Surrogate-model predictions

## Pm-3m NiAl(111) on P-3m1 Ac2O3(0001)
ML-predicted r2SCAN+rVV10 results
remark: this method failed a lab check: work of separation
work of separation (WoS): 2.1 J m⁻²

## trigonal CaCd2P2 (0001)/trigonal Ac2O3 (0001) interface
ML-predicted r2SCAN+rVV10 results
work of separation (WoS): 1.2 J m⁻²

## SiC (110) [F-43m]/hexagonal MoTe2 (0001) interface
ML-predicted r2SCAN+rVV10 results
work of separation (WoS): 0.5 J m⁻²

## cubic ZrN (100)/tetragonal Hf2Ge (101) interface
ML-predicted r2SCAN+rVV10 results
work of separation (WoS): 2.5 J m⁻²

## monoclinic Ga4GeO8 (20-1)/rhombohedral MgTiO3 (0001) interface
ML-predicted r2SCAN+rVV10 results
work of separation (WoS): 0.7 J m⁻²

## Pm-3m ZrRu(110) on Fm-3m NaF(100)
ML-predicted r2SCAN+rVV10 results
remark: this method failed a lab check: work of separation
work of separation (WoS): 0.9 J m⁻²

## P63/mmc PtSn(10-11) on R-3m CuGaO2(01-12)
ML-predicted r2SCAN+rVV10 results
remark: this method failed a lab check: work of separation
work of separation (WoS): 1.2 J m⁻²

## Pt(111) on In2O3(01−12) (corundum structure)
ML-predicted r2SCAN+rVV10 results
remark: this method failed a lab check: a work of adhesion's change between two substrates
interfacial cleavage energy: 1.8 J m⁻²

## P63/mmc Be(0001) on P6/mmm TaB2(10-12)
ML-predicted r2SCAN+rVV10 results
work of separation (WoS): 3.1 J m⁻²

## tetragonal FeNi (100)/ε-Cu15Si4 (110) interface
ML-predicted r2SCAN+rVV10 results
work of separation (WoS): 3.7 J m⁻²

## hexagonal WC (10-11)/hexagonal CdS (10-10) interface
ML-predicted r2SCAN+rVV10 results
remark: this method failed a lab check: work of separation
work of separation (WoS): 1.7 J m⁻²

## Pd (001)/NiSi2 (110) interface
ML-predicted r2SCAN+rVV10 results
remark: this method has passed no lab check, and failed one on pairs that react
interfacial cleavage energy: 4.1 J m⁻²

## orthorhombic HfSi (110)/cubic Cu3TaSe4 (100) interface
ML-predicted r2SCAN+rVV10 results
remark: this method failed a lab check: work of separation
work of separation (WoS): 1.3 J m⁻²

## Ir (111)/Si-terminated Ti3SiC2 (0001) interface
ML-predicted r2SCAN+rVV10 results
remark: this method has passed no lab check, and failed one on pairs that react
interfacial cleavage energy: 4.9 J m⁻²

## orthorhombic BiInO3 (010)/cubic CoCr2O4 (110) interface
ML-predicted r2SCAN+rVV10 results
work of separation (WoS): 2.3 J m⁻²

## Pnma IrGe(001) on Fdd2 PtF4(010)
ML-predicted r2SCAN+rVV10 results
remark: this method failed a lab check: work of separation
work of separation (WoS): 2.1 J m⁻²

## Rh (111)/TaSi2 (0001) interface
ML-predicted r2SCAN+rVV10 results
remark: this method has passed no lab check, and failed one on pairs that react
interfacial cleavage energy: 5.2 J m⁻²

## cubic KBr (100)/cubic ScAuSn (110) interface
ML-predicted r2SCAN+rVV10 results
work of separation (WoS): 0.5 J m⁻²

## cubic Sr3SnO (110)/trigonal Ni2In3 (01-11) interface
ML-predicted r2SCAN+rVV10 results
work of separation (WoS): 1.1 J m⁻²

## C40 NbGe2 (10-10)/hexagonal Hf (0001) interface
ML-predicted r2SCAN+rVV10 results
work of separation (WoS): 3.8 J m⁻²

## L12 CuAu3 (111)/cubic V3Si (111) interface
ML-predicted r2SCAN+rVV10 results
work of separation (WoS): 3.5 J m⁻²

## bcc Ta (110)/β-Mn-type Mo3Al2C (100) interface
ML-predicted r2SCAN+rVV10 results
work of separation (WoS): 4.9 J m⁻²

## F-43m ScAuSn(100) on Fm-3m SrTe(100)
ML-predicted r2SCAN+rVV10 results
work of separation (WoS): 1.2 J m⁻²

## cubic TmAu (100)/Pu2C3-type Y2C3 (110) interface
ML-predicted r2SCAN+rVV10 results
work of separation (WoS): 2.6 J m⁻²

## cubic ZrIr3 (100)/cubic YZn (100) interface
ML-predicted r2SCAN+rVV10 results
work of separation (WoS): 4.8 J m⁻²

## tetragonal Nb5Se4 (100)/orthorhombic Pd2B (110) interface
ML-predicted r2SCAN+rVV10 results
work of separation (WoS): 0.9 J m⁻²

## hexagonal AuSn (10-11)/CsCl-type SmRh (111) interface
ML-predicted r2SCAN+rVV10 results
work of separation (WoS): 2.7 J m⁻²

## R-3c GaF3(11-20) on P212121 BaGeO3(001)
ML-predicted r2SCAN+rVV10 results
work of separation (WoS): 1 J m⁻²

## orthorhombic Nb5B6 (010)/cubic NaBr (110) interface
ML-predicted r2SCAN+rVV10 results
remark: this method failed a lab check: work of separation
work of separation (WoS): 0.8 J m⁻²

## MoSi2-type TaNi2 (001)/hexagonal TaB2 (0001) interface
ML-predicted r2SCAN+rVV10 results
work of separation (WoS): 5.3 J m⁻²

## Fm-3m Ag(110) on Fd-3m Ge(110)
ML-predicted r2SCAN+rVV10 results
remark: this method failed a lab check: work of separation
work of separation (WoS): 1.6 J m⁻²

## K (110)/HfN (110) interface
ML-predicted r2SCAN+rVV10 results
remark: this method has passed no lab check, and failed one on pairs that react
interfacial cleavage energy: 1.3 J m⁻²